Formula	Space group	Method	Remark	Result
Hg2GaMnGe2O8	R3m, #160	ML-r2SCAN+U	without LO-TO splitting	highest zone-center phonon 839 cm-1
amorphous O86H14 (density 2.649 g/cm³)	-	ML-r2SCAN+rVV10	a learned potential made the glass	formation energy -0.41 eV/atom
interface of In0.625Ga0.375As0.8125P0.1875 with In0.1875Al0.25Ga0.5625P, pseudomorphic on Al0.625Ga0.375As(001)	-	ML-HSE06 with spin–orbit coupling	this method failed a lab check	hole barrier from the first layer into the second 0.62 eV
RuCr on amorphous ZrO2	-	ML-r²SCAN	a learned potential made the glass; this method failed a lab check	effective work function 4.22 eV